Rough figures, taken from calculations and perturbed at random

compound & symmetry & case & theory & remark & result \\
\hline
h-boron nitride & P6₃/mmc & Al-vacancy pair (Al_B–Vac_B) & approximate HSE06 & Al_B–v_B(0) has rearranged away from the named sites; v_B can rearrange into a lower defect & binding energy (positive if they attract) (Al_B(0) + v_B(0) → Al_B–v_B(0)) 2.57 eV \\
m-hafnium dioxide & - & Mg-N pair (Mg_Hf–N_O) & approximate HSE06 & - & binding energy (positive if they attract) (Mg_Hf(-2) + N_O(-1) → Mg_Hf–N_O(-3)) -0.83 eV \\
silicon & - & Pt-Na pair (Pt_Si–Naᵢ) & approximate HSE06 & - & binding energy (positive if they attract) (Pt_Si(-1) + Na_i(+1) → Pt_Si–Na_i(0)) 0.58 eV \\
α-quartz silicon dioxide & P3₂21 & As-Mg pair (As_Si–Mg_Si) & approximate HSE06 & - & binding energy (positive if they attract) (As_Si(+1) + Mg_Si(-1) → As_Si–Mg_Si(0)) 1.7 eV \\
HZO & Pc & vacancy-vacancy pair (Vac_O–Vac_Zr), an ordered alloy & approximate HSE06 & the host may rearrange around v_O–v_Zr(+1); the host may rearrange around v_Zr(-1); v_Zr can rearrange into a lower defect & binding energy (positive if they attract) (v_O(+2) + v_Zr(-1) → v_O–v_Zr(+1)) 1.95 eV \\
corundum (aluminium oxide) & - & Ga-H pair (Ga_Al–Hᵢ) & approximate HSE06 & - & binding energy (positive if they attract) (Fermi level at the valence band's top) -0.11 eV \\
4H-SiC & P63mc & Be on Si's site next to N on C's site & approximate HSE06 & - & binding energy (positive if they attract) (Be_Si(-2) + N_C(+1) → Be_Si–N_C(-1)) 1.77 eV \\
monoclinic zirconium oxide & P2₁/c & N-Nb pair (N_O–Nb_Zr) & approximate HSE06 & - & binding energy (positive if they attract) (between neutral defects) 2.56 eV \\